Surrogate-model predictions

estimated HSE06 predicts that As on Si's site next to interstitial Cu in zinc-blende SiGe (an ordered alloy) has a binding energy (positive if they attract) (As_Si(+1) + Cu_i(-1) → As_Si–Cu_i(0)) of 0.55 eV. surrogate HSE06 predicts that As on O's site next to interstitial Be in InGaZnO4 in P2/m (an ordered alloy) has a neutral-state association energy of 2.05 eV. ML-predicted HSE06 gives the nearest-neighbour configuration of substitutional C on the O site and an interstitial Be atom in rutile SnO2 in P42/mnm a E_B (neutral) of 2.51 eV. ML-estimated HSE06 predicts that Ti on Hf's site next to interstitial Hf in m-HfO2 has a binding energy for E_F pinned at mid-gap of 0.93 eV.